Estimated by a model fitted to DFT

[ML-predicted DFT-HSE06] rutile GeO2, defect pair of a C atom occupying a Ge lattice site and a B atom occupying a Ge lattice site: pairing energy (neutral pair from neutral constituents, energy cost of separating the pair) = 0.81 eV
[surrogate DFT-HSE06] wurtzite GaN (P63mc), Cu on Ga's site next to S on N's site (remark: shallow levels aren't counted): E(−1/0) - E_VBM = 1.22 eV
[ML-estimated DFT-HSE06] 4H-SiC, defect pair of a Re atom occupying a C lattice site and a K atom occupying a C lattice site (remark: shallow levels aren't counted): E(−1/0) - E_VBM = 2.42 eV
[surrogate DFT-HSE06] wurtzite ZnO (P63mc), Hf on Zn's site next to interstitial Cu (remark: shallow levels aren't counted): E(+1/+3) - E_VBM = 2.32 eV
[surrogate DFT-HSE06] wurtzite AlN (P63mc), defect pair of a P atom occupying a N lattice site and a Ga atom occupying an Al lattice site: pairing energy (neutral pair from neutral constituents, energy cost of separating the pair) = 0.18 eV
[estimated DFT-HSE06] diamond-cubic Ge, defect pair of the vanadium interstitial and Sb at a substitutional site: pairing energy (Sb_Ge[+1] + vanadium_i[0] + e⁻ → (Sb_Ge–vanadium_i)[0], energy cost of separating the pair) = 0.28 eV
[surrogate DFT-r2SCAN] La2O3 (P-3m1), Cu migration by the interstitial mechanism, hexagonal, charge 0: migration barrier = 0.48 eV
[ML-predicted DFT-HSE06] cubic diamond (C), defect pair of Sr at a substitutional site and N at a substitutional site: pairing energy (p-type limit, EF = Ev, energy cost of separating the pair) = 1.36 eV
[ML-DFT-r2SCAN] zinc blende CdTe (F-43m), He hopping between interstitial positions, net charge 0: migration barrier = 0.56 eV
[ML-estimated DFT-HSE06] fluorite CaF2, defect pair of the H interstitial and the Cl interstitial: pairing energy (Cl_i[+1] + H_i[+1] → (Cl_i–H_i)[+2], energy cost of separating the pair) = -0.03 eV
[ML-DFT-r2SCAN] zinc blende ZnSe (F-43m), Br hopping between interstitial positions, singly positive: migration barrier = 0.59 eV
[ML-predicted DFT-HSE06] BN (F-43m), defect pair of a Ta atom occupying a B lattice site and an In atom occupying a B lattice site: pairing energy (In_B[0] + Ta_B[+2] → (In_B–Ta_B)[+2], energy cost of separating the pair) = 0.13 eV
[estimated DFT-HSE06] tetragonal TiSrO3, defect pair of a Zn atom occupying a Ti lattice site and a La atom occupying a Sr lattice site: pairing energy (neutral pair from neutral constituents, energy cost of separating the pair) = 2.57 eV
[estimated DFT-HSE06] quartz (SiO2) (P3221), defect pair of a Na atom occupying a Si lattice site and a N atom occupying an O lattice site: pairing energy (N_O[0] + Na_Si[−2] → (N_O–Na_Si)[−2], energy cost of separating the pair) = 1.56 eV
[ML-DFT-HSE06] B1 MgO, defect pair of a Sn atom occupying a Mg lattice site and a Li atom occupying a Mg lattice site: pairing energy (Li_Mg[−1] + Sn_Mg[+2] → (Li_Mg–Sn_Mg)[+1], energy cost of separating the pair) = 0.97 eV
[estimated DFT-HSE06] diamond cubic Si, defect pair of Se at a substitutional site and Ga at a substitutional site (remark: shallow levels aren't counted): E(0/+1) - E_VBM = 0.97 eV